Surrogate-model predictions

Ag(111)/CaTiO<sub>3</sub>(100) (orthorhombic perovskite structure) interface / ML-estimated r2SCAN+rVV10 (remark: this method failed a lab check: a work of adhesion's change between two substrates) / W<sub>sep</sub>: 0.7 J m-2
C2/m Ga2O3(100) on R-3m RbYS2(11-20) / ML-estimated r2SCAN+rVV10 / W<sub>sep</sub>: 0.71 J m-2
Pm-3m Sr<sub>3</sub>SnO(100) grown on Im-3m Mo(110) / ML-estimated r2SCAN+rVV10 / W<sub>sep</sub>: 2.11 J m-2
Pm-3n Nb<sub>3</sub>Sn(110) grown on Im-3m K(110) / ML-estimated r2SCAN+rVV10 / W<sub>sep</sub>: 1.15 J m-2
I4/mmm Pt<sub>2</sub>Si(100) grown on P4/mmm TaRu(110) / ML-estimated r2SCAN+rVV10 / W<sub>sep</sub>: 4.19 J m-2
Fm-3m NaI(100) grown on I4/mmm Ba<sub>2</sub>PbO<sub>4</sub>(110) / ML-estimated r2SCAN+rVV10 / W<sub>sep</sub>: 0.5 J m-2
RuAl(110)/ZrSiO<sub>4</sub>(101) (zircon structure) interface / ML-estimated r2SCAN+rVV10 (remark: this method failed a lab check: a work of adhesion's change between two substrates) / W<sub>sep</sub>: 1.36 J m-2
Pnma BaCu2S2(100) on P-3m1 La2O3(0001) / ML-estimated r2SCAN+rVV10 / W<sub>sep</sub>: 1.1 J m-2